# Machine-learning estimates for real and hypothetical materials (not calculations)

[ML-r²SCAN with hybrid band edges] amorphous Ta2O5 on Ge (remark: a learned potential made the glass; this method failed a lab check): conduction-band offset ΔEc (barrier for electrons) = 1.59 eV
[ML-r²SCAN with hybrid band edges] Ga2Zn2O5 gate dielectric on AlGaAs2 (remark: a learned potential made the glass; this method failed a lab check): conduction-band offset ΔEc (barrier for electrons) = -0.92 eV
[ML-r²SCAN with hybrid band edges] Y0.6Ti0.4O1.24N0.31 gate dielectric on 4H-SiC (remark: a learned potential made the glass; this method failed a lab check): conduction-band offset ΔEc (barrier for electrons) = -0.33 eV
[ML-r²SCAN with hybrid band edges] amorphous TbScO3 on 4H-SiC (remark: a learned potential made the glass; this method failed a lab check; 4f levels left out): conduction-band offset ΔEc (barrier for electrons) = 0.21 eV
[ML-r²SCAN with hybrid band edges] Al0.8Ta0.2O1.7 gate dielectric on Ga2AsP (remark: a learned potential made the glass; this method failed a lab check): conduction-band offset ΔEc (barrier for electrons) = 1.73 eV
[ML-r²SCAN with hybrid band edges] Er0.7Al0.3O0.91N0.39 gate dielectric on GaN (remark: a learned potential made the glass; this method failed a lab check; 4f levels left out): conduction-band offset ΔEc (barrier for electrons) = 1.18 eV
[ML-r²SCAN with hybrid band edges] Lu0.5Sr0.5O0.91N0.23 gate dielectric on GaN (remark: a learned potential made the glass; this method failed a lab check): conduction-band offset ΔEc (barrier for electrons) = 0.85 eV
[ML-r²SCAN with hybrid band edges] B0.6Sr0.4O1.3 gate dielectric on 4H-SiC (remark: a learned potential made the glass; this method failed a lab check): conduction-band offset ΔEc (barrier for electrons) = 1.09 eV
[ML-r²SCAN with hybrid band edges] La2Si2O7 gate dielectric on GaN (remark: a learned potential made the glass; this method failed a lab check): conduction-band offset ΔEc (barrier for electrons) = 2.79 eV
[ML-r²SCAN with hybrid band edges] Lu0.8Be0.2O1.4 gate dielectric on single-layer WS2 (remark: a learned potential made the glass; this method failed a lab check): conduction-band offset ΔEc (barrier for electrons) = 2.97 eV
[ML-r²SCAN with hybrid band edges] B0.5Si0.5O0.39N0.91 gate dielectric on 4H-SiC (remark: a learned potential made the glass; this method failed a lab check): conduction-band offset ΔEc (barrier for electrons) = 2.48 eV
[ML-r²SCAN with hybrid band edges] HoO0.91N0.39 gate dielectric on single-layer WSe2 (remark: a learned potential made the glass; this method failed a lab check; 4f levels left out): conduction-band offset ΔEc (barrier for electrons) = 2.13 eV
[ML-r²SCAN with hybrid band edges] Ta2S5 gate dielectric on InP (remark: a learned potential made the glass; this method failed a lab check): conduction-band offset ΔEc (barrier for electrons) = 1.38 eV
[ML-r²SCAN with hybrid band edges] amorphous Al0.7Dy0.3O1.5 on monolayer MoS2 (remark: a learned potential made the glass; this method failed a lab check; 4f levels left out): conduction-band offset ΔEc (barrier for electrons) = 2.80 eV
[ML-r²SCAN with hybrid band edges] Zr0.8Ga0.2O1.9 gate dielectric on 4H-SiC (remark: a learned potential made the glass; this method failed a lab check): conduction-band offset ΔEc (barrier for electrons) = 0.42 eV
[ML-r²SCAN with hybrid band edges] Zn0.9Ti0.1O1.1 gate dielectric on Si (remark: a learned potential made the glass; this method failed a lab check): conduction-band offset ΔEc (barrier for electrons) = -0.67 eV